Machine-learning estimates, not calculations

crystal  functional  remark  result
orthorhombic VB (001) on orthorhombic RuB2 (100)  ML-predicted r2SCAN+rVV10  -  interface separation energy 5.03 J m⁻²
orthorhombic Nb2B3 (010) on mullite-type Bi2Al4O9 (100)  ML-predicted r2SCAN+rVV10  this method failed a lab check: work of separation  interface separation energy 0.58 J m⁻²
β-Ta2N (10-10) on orthorhombic TiGe2 (111)  ML-predicted r2SCAN+rVV10  -  interface separation energy 3.12 J m⁻²
W(110) on Ta-ended TaN(0001) (ε-TaN structure)  ML-predicted r2SCAN+rVV10  this method has passed no lab check, and failed one on pairs that react  work of interfacial separation per unit area 6.33 J m⁻²
Cu3Au (111) deposited on FeB-structured TiB (101)  ML-predicted r2SCAN+rVV10  this method has passed no lab check, and failed one on pairs that react  work of interfacial separation per unit area 3.01 J m⁻²
bcc W (110) on cubic TiN (100)  ML-predicted r2SCAN+rVV10  -  interface separation energy 2.58 J m⁻²
Pnma SrSnO3(101) on F-43m CdS(100)  ML-predicted r2SCAN+rVV10  -  interface separation energy 1.36 J m⁻²
M'-GdTaO4 (001) on orthorhombic perovskite NaMgF3 (001)  ML-predicted r2SCAN+rVV10  -  interface separation energy 1.27 J m⁻²
kagome CoSn (0001) on cubic PbTe (111)  ML-predicted r2SCAN+rVV10  this method failed a lab check: work of separation  interface separation energy 1.66 J m⁻²
hexagonal Ta2GaC (0001) on orthorhombic Mo2C (010)  ML-predicted r2SCAN+rVV10  -  interface separation energy 5.28 J m⁻²
Pm-3m ThRh3(100) on R-3m KDyS2(0001)  ML-predicted r2SCAN+rVV10  this method failed a lab check: work of separation  interface separation energy 0.45 J m⁻²
cubic YPd3 (100) on antiperovskite K3AuO (110)  ML-predicted r2SCAN+rVV10  this method failed a lab check: work of separation  interface separation energy 0.94 J m⁻²